Predictions of a model fitted to DFT.

Within ML-r2SCAN, CrNbRb₃TeSe₄ (#62) is found to have an electron band mass of 4.0 m₀.

SnHf₂GeO₈ (#121) was studied in ML-r2SCAN, where its G equals 56 GPa.

Al₃Sc(111) on polar orthorhombic hafnia-type ZrO₂(110) was studied in ML-r2SCAN+rVV10 (remark: this method failed a lab check), where its W_sep equals 1.53 J/m^2.

The (112) surface of Ir3Tc4RuAl2 (P4/mmm) was studied in ML-PBEsol, where its electron work function equals 4.96 eV.

An O-on-Nb antisite in Nb₄Ca₅O₁₅ (#164) was studied in ML-r2SCAN with HSE06 band edges (remark: further charges may be stable), where its (+1/0) thermodynamic transition level above the valence band edge equals 1.24 eV.

Within ML-r2SCAN, a (112̄3) slab of La₂OSe (#166) is found to have an electron work function of 2.32 eV.

Within ML-r2SCAN, amorphous TaMgOxNy (Ta:Mg = 87:13, O:N = 63:37) (remark: a learned potential made the glass) is found to have a form. energy of -2.09 eV/atom.

Within ML-r2SCAN, Mo₂Sc₂C₂N (#166) is found to have a B_0 of 231 GPa.

Within ML-r2SCAN, ZnPd₃ (#221) is found to have an enthalpy of formation of -0.31 eV/atom.

Within ML-r2SCAN+rVV10, monolayer MoSSe (S side down) on ZrSiTe is found to have a work of separation without relaxation of 0.29 J/m^2.

the β-AlIn₀.₅Ga₀.₅O₃–β-Al₀.₅In₀.₂₅Ga₁.₂₅O₃ heterointerface (substrate: β-AlIn₀.₅Ga₀.₅O₃(001)) was studied in an ML model of a dielectric-dependent hybrid+SOC (remark: this method failed a lab check), where its conduction band offset (β-Al₀.₅In₀.₂₅Ga₁.₂₅O₃ relative to β-AlIn₀.₅Ga₀.₅O₃) equals 0.04 eV.

Within ML-r2SCAN, amorphous Al₀.₅₄Sc₀.₂₂La₀.₁₄Si₀.₁O₁.₅₅ (remark: a learned potential made the glass) is found to have an estimated electronic band gap taking tail states into account of 4.23 eV.

a two-layer VRhTe₄ slab was studied in ML-r2SCAN+rVV10 (remark: this method failed a lab check), where its work of separation W_sep equals 0.417 J/m^2.

SrMn2F6 (C2/m) was studied in ML-r2SCAN+U, where its estimated E_gap equals 3.66 eV.

a film of P6₃/mmc V₂GaC(0001) on R3̄m RbErS₂(101̄4) was studied in ML-r2SCAN+rVV10 (remark: this method failed a lab check), where its W_sep equals 1.46 J/m^2.

Na(110) on ZnO(101̄0) was studied in ML-r2SCAN+rVV10 (remark: this method failed a lab check), where its W_sep equals 1.04 J/m^2.

Within ML-r2SCAN+rVV10, a two-layer Nb₂S₆I slab (remark: this method failed a lab check) is found to have a work of separation W_sep of 0.274 J/m^2.

MgSi₄C₄ (#166) was studied in ML-r2SCAN, where its electron band mass equals 0.40 m₀.

amorphous Sn₀.₅₂Zr₀.₂₇Ge₀.₂₁O₂ was studied in ML-r2SCAN+rVV10 (remark: a learned potential made the glass), where its Young's modulus (Y) equals 117 GPa.

amorphous Ge40Sb17Se43 was studied in ML-r2SCAN with HSE06's shift (remark: a learned potential made the glass; this method failed a lab check), where its estimated optical band gap E_g from the Tauc plot equals 0.63 eV.

PrMn₂B₄Mo₆O₂₉ (#1) was studied in ML-r2SCAN+U, where its enthalpy of formation equals -2.19 eV/atom.

Within ML-r2SCAN, AuCu3 on c-BN(110) is found to have an interfacial energy of 3.85 J/m^2.

Within ML-r2SCAN+U, a (110) slab of HSnO₃ (#12) is found to have an ionization energy of 7.49 eV.

Within ML-r2SCAN, Sr4IrGa3 (Pmm2) is found to have a plasma energy of 2.76 eV.

Within ML-r2SCAN+rVV10, a (001) slab of Ta₄Ge₄SO₂₁ (#4) is found to have an ionization energy of 8.28 eV.

KThSb2Se6 (P-3m1) was studied in ML-r2SCAN+rVV10, where its electron band mass equals 0.31 m₀.

Within ML-r2SCAN, thulium orthophosphate (#141) (300 K) is found to have an isotopically pure κ_ph of 16.8 W/m·K.

Within ML-r2SCAN, GeCu₂O₄ (#88) is found to have a G of 56 GPa.

Within ML-PBE0, CdCl2F4 (Fddd) is found to have an ε_inf of 2.42.

ferric borate (#182) was studied in ML-r2SCAN, where its directionally averaged lattice thermal conductivity κ_l at 300 K for a monoisotopic composition (Peierls–Boltzmann equation, r2SCAN) equals 14.1 W/m·K.

CuTbO₂ (#194) was studied in ML-PBEsol (remark: without LO-TO splitting), where its top zone-centre optical mode equals 721 1/cm.

Within ML-r2SCAN, a stack with a mixed oxide of holmium (50%) and tungsten (50%) between amorphous SiO₂ and amorphous HfO₂ (remark: a learned potential made the glass; this method failed a lab check; the HfO2 is largely crystalline) is found to have a V_t shift of -0.187 V.